Approximate values from a learned model for materials that may not exist (not simulated directly).

With an ML model of a dielectric-dependent hybrid+SOC, we obtain for the Bi0.5La0.5LuO3–La0.5Y0.5Al0.25Sc0.75O3 heterointerface, strained to SrTiO3 (001) (remark: this method failed a lab check) an electron barrier from the first layer into the second of 1.6 eV.
With ML-DFT-r2SCAN, we obtain for a-In2O3-ZnO (44.9 mol% In2O3, balance ZnO) (remark: a learned potential made the glass) a static dielectric constant of 15.